Estimates, from a fitted model

CsPb₀.₆Sn₀.₄I₃ — ML-estimated bandgap: 1.4 electron-volts
CIF — ML-estimated bandgap: 5.1 electron-volts
PtNF — ML-estimated bandgap: 2.0 electron-volts
CsEr₂AsS₇ (C2/c, No. 15) — ML-estimated bandgap: 2.4 electron-volts
ZnS0.52Se0.48 — ML-estimated bandgap: 2.9 electron-volts
Cd₀.₉₅Hg₀.₀₅S — ML-estimated bandgap: 2.2 electron-volts
As4Dy2Mg3S16 — ML-estimated bandgap: 2.3 electron-volts
CsTlGeSe₄ — ML-estimated bandgap: 2.1 electron-volts
Ba2As1.8Sb0.2Se5 — ML-estimated bandgap: 1.4 electron-volts
Pr₁.₄Nd₀.₆O₃ (C2/m, No. 12) — ML-estimated bandgap: 4.2 electron-volts
Ba₃CuIr₂O₉ — ML-estimated bandgap: 0.61 electron-volts
ZnICl — ML-estimated bandgap: 4.4 electron-volts